Rough figures, taken from calculations and perturbed at random

{"compound": "monoclinic ZrO2", "space_group": "P21/c", "system": "Si substituting for Zr beside La on the Zr site", "method": "approximate HSE06", "pair binding energy at total charge -1 [eV]": 0.64}